Machine-learning estimates, not calculations

## SiC (space group P63mc), Bi(C) diffusing via V(C), q = -2, 4H
ML-r2SCAN results
migration barrier: 4.23 eV